Estimates for ideal, clean interfaces

## MgCu2(100)/Mo5Si3(100) junction
ML-predicted r2SCAN+rVV10 results
work of separation per unit area: 3.41 J/m²

## Nb3Te4(10-10)/Ir3Ge7(110) junction
ML-predicted r2SCAN+rVV10 results
work of separation per unit area: 1.52 J/m²